Machine-learning estimates, not calculations

[surrogate r2SCAN+rVV10] Pnma TiB(001) on C2/m Ni3Sn4(100): ideal work of separation = 3.4 J/m2
[surrogate r2SCAN+rVV10] cubic Nb3Ge(111)/rhombohedral Bi2Te3(0001) (remark: this method failed a lab check: work of separation): ideal work of separation = 2.15 J/m2
[surrogate r2SCAN+rVV10] Rh(111)/LaAlO3(11−20) (rhombohedral perovskite type) interface (remark: this method failed a lab check: a work of adhesion's change between two substrates): ideal work of separation = 1.47 J/m2
[surrogate r2SCAN+rVV10] hexagonal La(0001)/ε-ZnO2H2(010) (remark: this method failed a lab check: work of separation): ideal work of separation = 1.93 J/m2
[surrogate r2SCAN+rVV10] hexagonal WS2(0001)/orthorhombic La2TiO5(100): ideal work of separation = 0.44 J/m2
[surrogate r2SCAN+rVV10] Pm-3m ScPt3(111) on Fm-3m Pt(100): ideal work of separation = 4.21 J/m2
[surrogate r2SCAN+rVV10] CsCl-type PrCd(111)/hexagonal ZrNi3(0001): ideal work of separation = 3.07 J/m2
[surrogate r2SCAN+rVV10] MoSi2-type TaNi2(001)/tetragonal BaHfN2(001) (remark: this method failed a lab check: work of separation): ideal work of separation = 1.02 J/m2